Estimates, from a fitted model

For each compound: ML-estimated thermal conductivity [W/(m K)]; ML-estimated characteristic Debye temperature [kelvin]; ML-estimated enthalpy of formation [eV per atom]; ML-estimated shear modulus [GPa]; ML-estimated Young's modulus [GPa]
W2Tb7NaO17 | 1.5 398 -3.3 67 170
Sc2Si2Se7 | 2.2 232 -1.2 19.6 51
Nb3.94Zr0.06C2.68 | 26 562 -0.66 142 350
SrNa2S2 (No. 141) | 4.7 335 -1.7 23.6 57
Ga2GeO5 | 6.3 524 -2.2 66 180
PdPb2S6 | 2.5 202 -0.30 19.6 49
K7Ge2F15 | 1.2 300 -3.0 14.8 38
Ag9KTe5 | 0.21 138 -0.23 11.9 32